ML estimates (not calculations):

* Hf3Ru2OsSi3 (space group Cm), (010) slab: ML-r2SCAN+rVV10 E_surf 2.81 J m-2
* Al5Sb3Te3 (space group Cm), temperature: 300: ML-r²SCAN mean κ_lat at 300 K with no phonon–isotope scattering (r2SCAN phonon BTE) 9.1 W/(m K)
* C6H10Cl2Li2N2O2 (space group C2/c): ML-r2SCAN+rVV10 average electron effective mass 4.7 m₀
* InxGa1−xAs (x = 0.9375)/In0.125Al0.6875Ga0.1875As0.5625Sb0.4375 heterojunction grown on InP(110): ML-HSE06+SOC (remark: this method failed a lab check) valence band offset (In0.9375Ga0.0625As relative to In0.125Al0.6875Ga0.1875As0.5625Sb0.4375) 0.08 eV
* amorphous boron aluminum lanthanum oxynitride (Al/(B+Al+La) = 0.44, La/(B+Al+La) = 0.1, N/(N+O) = 0.45): ML-r2SCAN+rVV10 (remark: a learned potential made the glass) per-atom formation energy -2.14 eV/atom
* Rb4Ge5O12 (space group P-4): ML-r2SCAN+rVV10 shear elastic modulus 21.5 GPa
* MnAlGeO5 (space group Pnnm): ML-HSE06, on the structure from r2SCAN+U optical permittivity ε_opt 3.30
* La4Ga2AsN5 (space group C2/c): ML-r2SCAN+rVV10 compression modulus 103 GPa
* amorphous Si83Al14Ge3 oxynitride with 65% N: ML-r²SCAN (remark: a learned potential made the glass) εs 7.6
* CuMg2GaS4 (space group R-3): ML-r²SCAN formation energy from the elements -1.12 eV/atom
* La3Mg3Ga2Si4 (space group C2/m): ML-r²SCAN bulk resistivity at room temperature 53 μΩ-cm
* Cmc2_1 dicesium trisulfide (110) on P6_3/mmc gallium(II) sulfide (0001): ML-r2SCAN+rVV10 with HSE06 band edges valence band offset (Cs2S3 relative to GaS) 1.54 eV